These calculated values have been blurred a little, so none is exact

approximate hybrid DFT (HSE06) run on zircon-type hafnium silicate, In hopping between interstitial positions, singly positive finished: migration barrier (along [0 0 1]) = 0.07 eV
approximate hybrid DFT (HSE06) run on zircon-type ZrSiO₄, Ge hopping between interstitial positions, net charge +4 (remark: r2SCAN's barrier changed by +0.51 eV from the smaller supercell to the larger, so it may not be converged in the cell's size) finished: migration barrier (along [0 0 1]) = 1.34 eV
approximate hybrid DFT (HSE06) run on β-gallium oxide, Co hopping between interstitial positions, triply positive (remark: r2SCAN's barrier changed by -0.31 eV from the smaller supercell to the larger, so it may not be converged in the cell's size; At the highest saddle the closed shell isn't the lowest electronic state; If the spin changes on the way, to 4 unpaired electrons, the barrier in r2SCAN in the smaller cell could be as low as 1.05 eV; In r2SCAN, in the smaller cell, this record's own spin lies at only 0.96 eV at the highest saddle of the path with 4 unpaired electrons; If the spin changes on the way, to 2 unpaired electrons, the barrier in r2SCAN could be as low as 0.83 eV; If the spin changes on the way, to 2 unpaired electrons, the barrier in HSE06 could be as low as 0.78 eV; In r2SCAN, in the smaller cell, this record's own spin lies at only 0.80 eV at the highest saddle of the path with 2 unpaired electrons) finished: migration barrier (along [0 1 0]) = 1.78 eV
approximate DFT (r2SCAN) run on Ag (Fm-3m), C migration by the interstitial mechanism, fcc finished: migration barrier (in all three dimensions) = 0.82 eV
approximate hybrid DFT (HSE06) run on orthorhombic yttrium fluoride, Al hopping between interstitial positions, triply positive finished: migration barrier (along [0 1 0]) = 1.9 eV
approximate DFT (r2SCAN) run on rutile germanium dioxide, Pd hopping between interstitial positions, net charge 0 finished: migration barrier (along [0 0 1]) = 0.4 eV
approximate hybrid DFT (HSE06) run on SiC (P63mc), N migration by the vacancy mechanism, 4H, on C's site, paired with a vacancy of C, charge -1 finished: migration barrier (within the (0 0 1) plane) = 3.92 eV
approximate DFT (r2SCAN) run on TaC (Fm-3m), Pt migration by the vacancy mechanism, rock-salt, on Ta's site, paired with a vacancy of Ta (remark: The search reached its limit of time before it had tried every likely hop, so a lower path is likelier than usual; The lowest form has the vacancy as far from the guest as the definition allows, so they may repel, and be kept together only by the definition) finished: migration barrier (in all three dimensions) = 3.67 eV
approximate DFT (r2SCAN) run on wurtzite aluminum nitride, Zn hopping between interstitial positions, net charge 0 finished: migration barrier (within the (0 0 1) plane) = 0.23 eV